# A fitted model's guesses for materials that may not exist

Formula & Symmetry & System & Method & Enthalpy of solution from the pure element [eV] \\
\hline
hexagonal Al & P6$_3$/mmc, hexagonal & manganese dissolved at low concentration & ML-r2SCAN & -0.52 \\
hexagonal Zr & P6$_3$/mmc, hexagonal & gallium dissolved at low concentration & ML-r2SCAN & -0.88 \\